Estimated by a model fitted to DFT

I-4m2 KGa3(112)/I4/mcm RbN3(001) stack by surrogate r2SCAN+rVV10 => work of separation 0.44 J/m²
Pbam Bi2Al4O9(010) on P-43m Cu3TaSe4(110) by surrogate r2SCAN+rVV10 => work of separation 0.84 J/m²
P63/mmc MoTe2(0001)/R-3 MgPSe3(0001) stack by surrogate r2SCAN+rVV10 => work of separation 0.3 J/m²
Pnnm InS(101)/I-42d MgGeAs2(100) stack by surrogate r2SCAN+rVV10 => work of separation 0.77 J/m²